These calculated values have been blurred a little, so none is exact.

When an Al_Hf-Ti_Hf pair in monoclinic hafnium dioxide (P21/c) (remark: the host may rearrange around Al_Hf–Ti_Hf(+1)) is treated with approximate PBE0, the transition level above valence band (+1/0) is about 0.9 eV.
In the approximate r²SCAN description of B_i diffusion in platinum (Pt), the migration barrier (in all three dimensions) is about 1.44 eV.
As for cubic YSb(100) on a hexagonal SrAgP(10-14) substrate (remark: this method failed a lab check: a barrier's change between two metals on one substrate), the hole barrier with approximate r2SCAN+rVV10 with HSE06 band edges comes out at about -0.5 eV.
Approximate r2SCAN+rVV10 with HSE06 band edges electron barrier from the lower sheet into the upper for the 2D heterostructure GaSe/MoSe2: 0.36 eV.
Question: For B_i diffusion in zinc(II) selenide (ZnSe) (triply positive), what is the migration barrier (in all three dimensions) in approximate r²SCAN? Answer: about 1.2 eV.
Within the approximate HSE06 approximation, the binding energy (positive if they attract) (between neutral defects) for a K_Sn-Na_Sn pair in α-stannous oxide (P4/nmm) takes the value about -0.27 eV.
In the case of diffusion of W-site vanadium via W vacancies in tungsten (W), the vacancy formation energy from approximate r²SCAN is 3.55 eV.
In approximate r2SCAN+rVV10 with HSE06 band edges, the valence offset (film less substrate) associated with rhombohedral Cs2O(0001) covered by orthorhombic Sc2S3(001) is about -1.08 eV.
For Be_i diffusion in orthorhombic disilicon dinitride oxide (doubly positive), the approximate HSE06 migration barrier (along [0 0 1]) is 1.0 eV.
If approximate r2SCAN+rVV10 with HSE06 band edges is used for the 2D heterostructure BiOCl/phosphorene (remark: this method failed a lab check: barrier for holes), the resulting hole barrier from the lower sheet into the upper is about 2.60 eV.
